Estimated by a model fitted to DFT

LaAsTe(100) (Pnma) covered by Pd₂Si(10-10) (P-62m)
functional: estimated r2SCAN+rVV10
remark: this method failed a lab check: work of separation
work of separation: 1.29 J/m²

Fd-3m SrPd2(110) on Pm-3m ScPt3(100)
functional: estimated r2SCAN+rVV10
work of separation: 2.91 J/m²